# Properties predicted by machine learning for possibly hypothetical materials (not calculations)

BaSrLuBiO6 in Pc; ML-r²SCAN; static dielectric constant ε0 19.9
K2Ca2NbAgO6 in P-1; ML-r²SCAN; static dielectric constant ε0 14.1
Zr3TiSn4O12 in Pm; ML-r2SCANh; static dielectric constant ε0 26.9
CuAs2 in P21/c; ML-HSEsol; static dielectric constant ε0 16.2
CsBaSbS4 in Pnma; ML-r2SCAN and r2SCAN+rVV10; static dielectric constant ε0 10.0
Mg2Ni(CN)6 in P-31m; ML-r²SCAN; static dielectric constant ε0 4.84
MoO(SO4) in P21/m; ML-r2SCAN+U and HSE06; static dielectric constant ε0 8.8
KVO2(IO3)2·H2O in P212121; ML-PBE0; static dielectric constant ε0 9.1
K12HoLu3F24 in P63mc; ML-r²SCAN; static dielectric constant ε0 6.6
CaMn2HfO6 in R3; ML-r2SCAN, with HSE06's ε∞; static dielectric constant ε0 19.2
CaLaAlTiO6 in P21; ML-r2SCAN+U, with HSE06's ε∞; static dielectric constant ε0 33.3
GdSbO4 in P-31m; ML-HSE06; static dielectric constant ε0 13.9
Cd2Bi2O5 in P-1; ML-r²SCAN; static dielectric constant ε0 23.6
Mg2CrV3O8 in R-3; ML-r2SCAN+U and HSE06; static dielectric constant ε0 10.0
Sr9La6MnSi9O38 in Ia-3d; ML-r2SCAN0; static dielectric constant ε0 12.2
strontium orthogermanate in P21/c; ML-r²SCAN; static dielectric constant ε0 12.2